Ca3Na2F8 (#166) was studied in ML-r2SCAN meta-GGA, where its predicted VBM–CBM gap equals 7.19 eV.

TaBi2S5 (#147) was studied in ML-r²SCAN+rVV10, where its formation enthalpy equals -0.66 eV per atom.

Within ML-r2SCAN meta-GGA, a V_{As}^{×} center in BWAs2 (#194) (μ_As at the As-rich limit) is found to have an E_f of 2.98 eV.

Ti2MnGeS6 (#146) was studied in ML-r²SCAN+U (remark: without LO-TO splitting), where its highest Γ-point phonon frequency equals 346 1/cm.

A single vanadium impurity atom in zinc metal (#229) was studied in ML-r2SCAN meta-GGA, where its impurity solution energy relative to its pure element equals 0.23 eV.

Within ML-r2SCAN meta-GGA, bismuth tin oxide (#58) is found to have a formation enthalpy of -1.58 eV per atom.

A Na_{Mg} center in MgNa2SiS4 (#121) was studied in ML-r²SCAN with HSE06 band edges (remark: further charges may be stable), where its (1−/0) defect level above the top of the valence band equals 0.98 eV.

Within an ML model of a dielectric-dependent hybrid + spin-orbit coupling, NaTaO3/KTaO3 on PrScO3(001) (remark: this method failed a lab check) is found to have a conduction band offset ΔEc (positive if lower in the first layer) of -0.30 eV.